Output of a DFT surrogate for known or invented materials (not first-principles results):

Task: estimate the ML-r2SCAN+rVV10 with HSE06 band edges result for the orthorhombic Si2N2O (110)/cubic Sc2O3 (100) heterojunction.
Answer: valence-band edge of the film above that of the substrate 0.73 eV

Task: estimate the ML-r2SCAN+rVV10 with HSE06 band edges result for Cmcm CaPtO3(110) on Cmc21 Y3GaO6(110).
Answer: valence-band edge of the film above that of the substrate 1.05 eV